Machine-learning estimates, not calculations

## α-Al2O3, Fe_Al-Cu_i complex
estimated HSE06 results
remark: shallow levels aren't counted
transition level above valence band (-1/-2): 7.75 eV

## C-type O3Y2, La_Y-Mg_Y complex
estimated HSE06 results
remark: shallow levels aren't counted
transition level above valence band (+1/0): 0.92 eV

## rhombohedral perovskite AlLaO3, Ag_La-V_Al complex
estimated HSE06 results
remark: shallow levels aren't counted
transition level above valence band (-4/-5): 1.84 eV

## monoclinic HfO2 (P21/c), La on Hf's site next to interstitial O
ML-estimated HSE06 results
remark: shallow levels aren't counted
transition level above valence band (+1/0): 1.22 eV

## HfO4Si (I4_1/amd), Fe_Hf-F_i complex
ML-predicted HSE06 results
remark: shallow levels aren't counted
transition level above valence band (-1/-2): 2.63 eV

## diamond-cubic Ge, P_Ge-Mn_i complex
ML-predicted HSE06 results
remark: shallow levels aren't counted
transition level above valence band (+1/0): 0.61 eV

## h-BN (P6_3/mmc), Ta_B-H_i complex
ML-estimated HSE06 results
remark: shallow levels aren't counted
transition level above valence band (+3/+1): 0.64 eV

## GaInO4Zn (P2/m), As_Zn-K_i complex, ordered alloy
surrogate HSE06 results
remark: shallow levels aren't counted
transition level above valence band (+2/0): 2.93 eV

## wurtzite OZn, Li_i-Zn_i complex
estimated HSE06 results
remark: shallow levels aren't counted
transition level above valence band (+3/+1): 2.28 eV

## 2H-MoS2 (P6_3/mmc), Ag_Mo-Cr_i complex
surrogate HSE06 results
remark: shallow levels aren't counted
transition level above valence band (0/-1): 0.59 eV

## 4H-SiC (P63mc), Te on Si's site next to interstitial Co
estimated HSE06 results
remark: shallow levels aren't counted
transition level above valence band (+1/0): 2.53 eV

## diamond cubic Si (Fd-3m), P_Si-Li_i complex
ML-predicted HSE06 results
remark: shallow levels aren't counted
transition level above valence band (+2/0): 0.87 eV

## zinc-blende AlAs (F-43m), Lu on Al's site next to Nb on Al's site
ML-predicted HSE06 results
remark: shallow levels aren't counted
transition level above valence band (+1/0): 1.13 eV

## ordered Hf0.5Zr0.5O2 (Pc), Fe_Hf-Sr_Hf complex, ordered alloy
ML-estimated HSE06 results
remark: shallow levels aren't counted
transition level above valence band (+1/0): 0.65 eV

## zinc blende Si0.5Ge0.5, B_Si-S_Ge complex, ordered alloy
ML-predicted HSE06 results
remark: shallow levels aren't counted
transition level above valence band (+1/0): 0.92 eV

## hexagonal GaN, Cl_N-Li_i complex
ML-estimated HSE06 results
remark: shallow levels aren't counted
transition level above valence band (+3/+1): 2.51 eV

## rutile GeO2 (P4_2/mnm), Be_Ge-Mo_Ge complex
ML-estimated HSE06 results
remark: shallow levels aren't counted
transition level above valence band (+1/0): 0.47 eV

## alpha-quartz SiO2 (P3221), Al on Si's site next to As on O's site
surrogate HSE06 results
remark: shallow levels aren't counted
transition level above valence band (+4/+2): 0.72 eV

## wurtzite AlN (P63mc), W on Al's site next to interstitial Ni
ML-HSE06 results
remark: shallow levels aren't counted
transition level above valence band (0/-1): 4.7 eV

## beta-N4Si3 (P6_3/m), V_N-Fe_i complex
ML-HSE06 results
remark: shallow levels aren't counted
transition level above valence band (-1/-2): 4.66 eV

## zinc-blende InP (F-43m), Cd on In's site next to K on In's site
ML-estimated HSE06 results
remark: shallow levels aren't counted
transition level above valence band (+1/-1): 0.24 eV

## CaF2 (Fm-3m), B_Ca-S_F complex
ML-estimated HSE06 results
remark: shallow levels aren't counted
transition level above valence band (+5/+4): 0.22 eV

## hexagonal La2O3 (P-3m1), Te_O-O_i complex
ML-predicted HSE06 results
remark: shallow levels aren't counted
transition level above valence band (+6/+4): 0.7 eV

## diamond (C), Sc_C-Mn_i complex
ML-estimated HSE06 results
remark: shallow levels aren't counted
transition level above valence band (+2/+1): 0.6 eV

## rutile SnO2 (P42/mnm), Si on Sn's site next to a vacancy of O
estimated HSE06 results
remark: shallow levels aren't counted
transition level above valence band (+1/0): 2.8 eV

## cubic In2O3, Na_In-Cl_i complex
estimated HSE06 results
remark: shallow levels aren't counted
transition level above valence band (0/-1): 0.78 eV

## zinc-blende ZnS (F-43m), Ag on Zn's site next to N on S's site
ML-estimated HSE06 results
remark: shallow levels aren't counted
transition level above valence band (0/-1): 0.65 eV

## monoclinic ZrO2 (P21/c), Mo on Zr's site next to Sr on Zr's site
estimated HSE06 results
remark: shallow levels aren't counted
transition level above valence band (-2/-3): 4.91 eV

## rutile (O2Ti), Be_Ti-Co_i complex
ML-HSE06 results
remark: shallow levels aren't counted
transition level above valence band (-1/-2): 3.12 eV

## N2OSi2 (Cmc2_1), Cl_N-F_N complex
ML-predicted HSE06 results
remark: shallow levels aren't counted
transition level above valence band (+4/+2): 1.71 eV

## beta-Ga2O3, Ba_Ga-Ge_Ga complex
surrogate HSE06 results
remark: shallow levels aren't counted
transition level above valence band (+2/+1): 0.65 eV

## cubic O3Sc2, Te_O-Co_i complex
surrogate HSE06 results
remark: shallow levels aren't counted
transition level above valence band (+5/+4): 0.8 eV